Neural-network predictions for possibly hypothetical materials:

ML-r2SCAN+rVV10 run on I4̄2d CuGaS₂ (110)/Ia3̄ Dy₂O₃ (110) stack (remark: this method failed a lab check) finished: work of separation = 1.56 J/m2
ML-r2SCAN+rVV10 run on Cmcm CaAg (010)/F4̄3m ZnTe (110) stack (remark: this method failed a lab check) finished: work of separation = 1.09 J/m2
ML-r2SCAN+rVV10 run on Pm3̄m ScAl₃ (100)/P4₂/mnm SnO₂ (110) stack, lattice match 2 (remark: this method failed a lab check) finished: work of separation = 2.29 J/m2
ML-r2SCAN+rVV10 run on Fm3̄m Rb₂SnCl₆ (111)/P3̄m1 CaCd₂Sb₂ (0001) stack (remark: this method failed a lab check) finished: work of separation = 0.37 J/m2
ML-r2SCAN+rVV10 run on R3̄m CdCN₂ (011̄2)/I4₁/amd HfSiO₄ (110) stack (remark: this method failed a lab check) finished: work of separation = 0.91 J/m2
ML-r2SCAN+rVV10 run on Pnnm FeP₂ (010)/Fd3̄m Ge (100) stack (remark: this method failed a lab check) finished: work of separation = 1.69 J/m2
ML-r2SCAN+rVV10 run on I4̄2d CuAlSe₂ (101)/Pa3̄ PtAs₂ (110) stack (remark: this method failed a lab check) finished: work of separation = 0.93 J/m2
ML-r2SCAN+rVV10 run on P4̄m2 AlInP₂ (100) [zincblende (110)]/I4̄2d AgInSe₂ (101) stack (remark: this method failed a lab check) finished: work of separation = 0.80 J/m2
ML-r2SCAN+rVV10 run on P6₃/mmc Ru (101̄1)/P4̄m2 InGaSb₂ (112) [zincblende (110)] stack (remark: this method failed a lab check) finished: work of separation = 2.87 J/m2
ML-r2SCAN+rVV10 run on Pm3̄m SrMg (110)/F4̄3m GaAs (110) stack (remark: this method failed a lab check) finished: work of separation = 1.58 J/m2
ML-r2SCAN+rVV10 run on P6₃/mmc AuSn (101̄1)/Fm3̄m NaCl (100) stack (remark: this method failed a lab check) finished: work of separation = 0.35 J/m2
ML-r2SCAN+rVV10 run on I4₁/a AgTcO₄ (001)/Fd3̄m Si (111) stack (remark: this method failed a lab check) finished: work of separation = 2.70 J/m2
ML-r2SCAN+rVV10 run on P6₃/mmc Ti₃Al (101̄0)/P6₃/mmc LiO (101̄2) stack (remark: this method failed a lab check) finished: work of separation = 6.96 J/m2
ML-r2SCAN+rVV10 run on P4₂/nmc HfO₂ (001)/Fm3̄m CaF₂ (111) stack (remark: this method failed a lab check) finished: work of separation = 1.30 J/m2
ML-r2SCAN+rVV10 run on P1̄ HfZrO₄ (001) [baddeleyite (001)]/Pbam Ac₃O₄ (100) stack (remark: this method failed a lab check) finished: work of separation = 1.89 J/m2
ML-r2SCAN+rVV10 run on Pmc2₁ ScAlN₂ (100) [wurtzite (11-20)]/Fm3̄m Rb₂S (110) stack (remark: this method failed a lab check) finished: work of separation = 0.82 J/m2